Rough figures, taken from calculations and perturbed at random

{"formula": "wurtzite AlN", "case": "B_Al substitutional defect as a nearest neighbour of a vacancy left by a missing N atom", "xc": "approximate HSE06", "remark": "B_Al–v_N(-3) can rearrange into a lower defect; B_Al–v_N can rearrange into a lower defect", "transition level above valence band (-1/-3) [eV]": 5.27}
{"formula": "beta-Si3N4", "sg": "P63/m", "case": "nearest-neighbor pair of a H_i interstitial and a C_N substitution", "xc": "approximate HSE06", "transition level above valence band (+2/0) [eV]": 0.35}
{"formula": "β-Ga2O3", "case": "Be_Ga substitution next to Zn at a Ga site", "xc": "approximate HSE06", "E(0/-1) − E_VBM [eV]": 0.66}
{"formula": "HfZrO4", "sg": "Pc", "case": "complex of a C_O substitution and a vacant O site, an ordered alloy", "xc": "approximate HSE06", "ε(+3/+2) above the valence band maximum [eV]": 2.48}
{"formula": "ferroelectric orthorhombic HfO2", "case": "Ta replacing a Hf atom paired with an Y_Hf substitution", "xc": "approximate HSE06", "remark": "some electrons of Ta_Hf–Y_Hf(-5) may be the host's own; Ta_Hf–Y_Hf(-5) may not be converged; some electrons of Ta_Hf–Y_Hf(-6) may be the host's own; Ta_Hf–Y_Hf(-6) may not be converged", "ε(-5/-6) − E_V [eV]": 5.36}